Estimates from a network trained on simulations for materials that may not exist.

Calculations on SrMg2Zn4In2Ga3 (space group No. 123) with ML-r2SCAN yield a bulk modulus B of 56 GPa.

Calculations on CaLaIn2Co (space group No. 1) with ML-r2SCAN yield a rigidity modulus of 23.0 GPa.

With ML-r2SCAN, we obtain for the (111) surface of Cu5AlO4 (space group P-1) an E_vac − EF of 5.06 eV.

Calculations on CaLa3Fe2Se2 (space group No. 63) with ML-r2SCAN+rVV10 yield a formation energy per atom of -1.02 eV per atom.